Estimated by a model fitted to DFT

molybdenite (MoS2) in P63/mmc, C on S's site next to Ga on Mo's site; surrogate HSE06; binding energy (positive if they attract) (Fermi level at mid-gap) 0.39 eV
wurtzite GaN, Fe substituting for Ga next to La replacing a Ga atom; estimated HSE06; binding energy when E_F lies at the conduction band's bottom 0.18 eV
low quartz (SiO2), nearest-neighbor pair of a K atom at an interstitial site and Be on the Si site; surrogate HSE06; equilibrium binding energy at the valence band's top 0.83 eV
rock-salt MgO, K_Mg-Na_Mg pair; ML-predicted HSE06; neutral complex dissociation energy 0.97 eV